Values estimated by a neural network (not calculations)

When RbMn₂O₄F₇ (P2/c) is calculated with ML-r²SCAN and r²SCAN+rVV10, the static k value is 5.7.
When Mg₅Se₄S (P3m1) is calculated with ML-r²SCAN and r²SCAN+rVV10, the static k value is 7.
When CaBiSiSe4 (P4/nnc) is calculated with ML-r2SCAN meta-GGA, the static k value is 17.
When GeTiO₄ (I4₁/amd) is calculated with ML-r2SCAN meta-GGA, the static k value is 35.
When Na2CuP2O7 (P1) is calculated with ML-r2SCAN meta-GGA, the static k value is 6.0.
We ran ML-r2SCAN meta-GGA on aluminum metaphosphate (Cc) and found that its static k value is 5.4.
We ran ML-r²SCAN+U, with HSE06's ε∞ on orthorhombic perovskite lanthanum chromite and found that its static k value is 21.
When Bi(SO₃)Cl (P2₁2₁2₁) is calculated with ML-r2SCAN meta-GGA, the static k value is 20.
When Lu₄Hf₃O₁₂ (P1̄) is calculated with ML-r²SCAN and HSE06, the static k value is 18.
We ran ML-r2SCAN meta-GGA on Ca₅Mn₁₁BeZnP₁₂ (P1) and found that its static k value is 20.
We ran ML-r²SCAN and r²SCAN+rVV10 on Cs4K4P3Au4N (P21/m) and found that its static k value is 11.
We ran ML-r2SCAN meta-GGA on rubidium calcium carbonate fluoride (P6̄m2) and found that its static k value is 7.
When Sn₃PbO₈ (I4̄2m) is calculated with ML-r²SCANh, the static k value is 17.
When Ba₂ZnAs₂ (Cmc2₁) is calculated with ML-r2SCAN meta-GGA, the static k value is 19.
We ran ML-r²SCAN+U and HSE06 on KMo₃O₆(PO₄)₂ (Cm) and found that its static k value is 9.
When spinel cobalt orthogermanate is calculated with ML-r²SCAN+U, with HSE06's ε∞, the static k value is 9.